ML estimates for real and hypothetical materials:

ML-r²SCAN predicts that the V₃Pd/4H-SiC(0001) interface has an energy per unit interface area of 1.42 J m⁻².

ML-r²SCAN predicts that the Na/β-Ga₂O₃(2̄01) interface has an energy per unit interface area of -2.64 J m⁻².

ML-r²SCAN gives the NbNi₃/SiGe(110) interface an energy per unit interface area of 0.36 J m⁻².

ML-r²SCAN gives the HfGa₃/AlGaAs₂(001) interface an energy per unit interface area of 0.84 J m⁻².

ML-r²SCAN predicts that the LaSn₃/AlGaN₂(0001) interface has an energy per unit interface area of 0.80 J m⁻².

ML-r²SCAN gives the Ni₄B₃/Ga₂AsSb(110) interface an energy per unit interface area of 0.97 J m⁻².

ML-r²SCAN predicts that the ZrN/Ge(111) interface has an energy per unit interface area of 1.51 J m⁻².

ML-r²SCAN gives the V₂B₃/c-BN(001) interface an energy per unit interface area of 4.54 J m⁻².

ML-r²SCAN predicts that the TiH₂/N-terminated diamond(111) interface has an energy per unit interface area of 3.35 J m⁻².

ML-r²SCAN gives the VN/Ga₂AsP(001) interface an energy per unit interface area of 0.95 J m⁻².

ML-r²SCAN gives the CrB/CdSe(0001̄) interface an energy per unit interface area of 2.06 J m⁻².

ML-r²SCAN predicts that the CaAl₂/Ga₂AsP(110) interface has an energy per unit interface area of -0.11 J m⁻².

ML-r²SCAN gives the Y₂Au/c-BN(001) interface an energy per unit interface area of 2.07 J m⁻².

ML-r²SCAN gives YSi on InAlP2(110) an energy per unit interface area of -0.44 J m⁻².

ML-r²SCAN gives the MgRh/AlGaN₂(0001̄) interface an energy per unit interface area of 1.81 J m⁻².

ML-r²SCAN predicts that La3Sn7 on ZnS(001) has an energy per unit interface area of -0.58 J m⁻².

ML-r²SCAN gives the VGe₂/GaAs(110) interface an energy per unit interface area of 1.09 J m⁻².

ML-r²SCAN gives TiCr2 on β-Ga2O3(100) an energy per unit interface area of -2.14 J m⁻².

ML-r²SCAN predicts that the NbH₂/6H-SiC(0001̄) interface has an energy per unit interface area of 1.21 J m⁻².

ML-r²SCAN gives the VGe₂/AlAs(001) interface an energy per unit interface area of 1.25 J m⁻².

ML-r²SCAN predicts that the RhTe/InAlAs₂(001) interface has an energy per unit interface area of 0.50 J m⁻².

ML-r²SCAN gives the VB/InP(110) interface an energy per unit interface area of 1.84 J m⁻².

ML-r²SCAN predicts that the TiSi₂/O-terminated diamond(100) interface has an energy per unit interface area of -3.87 J m⁻².

ML-r²SCAN gives the Ti₂In₅/4H-SiC(0001̄) interface an energy per unit interface area of 1.47 J m⁻².

ML-r²SCAN gives the VNi₂/c-BN(110) interface an energy per unit interface area of 3.73 J m⁻².

ML-r²SCAN predicts that the ScNiGa₂/BP(001) interface has an energy per unit interface area of 1.05 J m⁻².

ML-r²SCAN gives the CoAl/Si(110) interface, with interfacial Cl an energy per unit interface area of 0.70 J m⁻².

ML-r²SCAN gives the ZrSi/β-Ga₂O₃(2̄01) interface an energy per unit interface area of -2.28 J m⁻².

ML-r²SCAN gives HfRh on AlN(10-10) an energy per unit interface area of 1.49 J m⁻².

ML-r²SCAN predicts that ErPt2 on Si(001) has an energy per unit interface area of -0.01 J m⁻².

ML-r²SCAN gives the ZrOs₂/GaN(0001̄) interface an energy per unit interface area of 0.46 J m⁻².

ML-r²SCAN predicts that TaRu on CdSe(000-1) has an energy per unit interface area of 0.40 J m⁻².